Estimated by a model fitted to DFT

{"compound": "rhombohedral Ni3C(10-14)/orthorhombic Ag2SO4(011) interface", "method": "surrogate r2SCAN+rVV10", "remark": "this method failed a lab check: work of separation", "work per unit area to separate the interface into two free surfaces [J/m2]": 2.1}
{"compound": "Fm-3m TbTe(100) on P63/mmc Ti3SiC2(0001)", "method": "surrogate r2SCAN+rVV10", "work per unit area to separate the interface into two free surfaces [J/m2]": 2.3}
{"compound": "hexagonal WC(10-10)/orthorhombic PtGe(011) interface", "method": "surrogate r2SCAN+rVV10", "work per unit area to separate the interface into two free surfaces [J/m2]": 2.4}
{"compound": "tetragonal Mn2Au(103)/trigonal HfSe2(0001) interface", "method": "surrogate r2SCAN+rVV10", "remark": "this method failed a lab check: work of separation", "work per unit area to separate the interface into two free surfaces [J/m2]": 0.8}
{"compound": "hexagonal NiSb(0001)/PbFCl-type LaSF(001) interface", "method": "surrogate r2SCAN+rVV10", "remark": "this method failed a lab check: work of separation", "work per unit area to separate the interface into two free surfaces [J/m2]": 1.7}
{"compound": "tetragonal WB(112)/rhombohedral AgScO2(01-12) interface", "method": "surrogate r2SCAN+rVV10", "remark": "this method failed a lab check: work of separation", "work per unit area to separate the interface into two free surfaces [J/m2]": 1.6}
{"compound": "hexagonal MnTe(0001)/orthorhombic YCuS2(101) interface", "method": "surrogate r2SCAN+rVV10", "work per unit area to separate the interface into two free surfaces [J/m2]": 0.8}
{"compound": "cubic SrPd2(110)/tetragonal Cu2WS4(001) interface", "method": "surrogate r2SCAN+rVV10", "remark": "this method failed a lab check: work of separation", "work per unit area to separate the interface into two free surfaces [J/m2]": 1.3}
{"compound": "P63/mmc C(0001) on P6/mmm YCo5(0001)", "method": "surrogate r2SCAN+rVV10", "work per unit area to separate the interface into two free surfaces [J/m2]": 1.1}
{"compound": "WC-type ZrTe(11-20)/hexagonal Si3N4(0001) interface", "method": "surrogate r2SCAN+rVV10", "remark": "this method failed a lab check: work of separation", "work per unit area to separate the interface into two free surfaces [J/m2]": 2.6}
{"compound": "cubic AuZn(100)/rhombohedral BaTiF6(11-20) interface", "method": "surrogate r2SCAN+rVV10", "remark": "this method failed a lab check: work of separation", "work per unit area to separate the interface into two free surfaces [J/m2]": 0.5}
{"compound": "tetragonal SrAu2O4(100)/4H SiC(10-10) interface", "method": "surrogate r2SCAN+rVV10", "work per unit area to separate the interface into two free surfaces [J/m2]": 4.3}
{"compound": "rock-salt NiO(100)/monoclinic Pb2O3(10-1) interface", "method": "surrogate r2SCAN+rVV10", "work per unit area to separate the interface into two free surfaces [J/m2]": 1.1}
{"compound": "Fd-3m ScNi2(111) on F-43m GaAs(111)A", "method": "surrogate r2SCAN+rVV10", "remark": "this method failed a lab check: work of separation", "work per unit area to separate the interface into two free surfaces [J/m2]": 2.7}
{"compound": "orthorhombic Cu2ZnSiS4(010)/cubic Rb2PtCl6(111) interface", "method": "surrogate r2SCAN+rVV10", "work per unit area to separate the interface into two free surfaces [J/m2]": 0.4}
{"compound": "P42/mnm MgH2(100) on P63/mmc MoTe2(0001)", "method": "surrogate r2SCAN+rVV10", "work per unit area to separate the interface into two free surfaces [J/m2]": 0.2}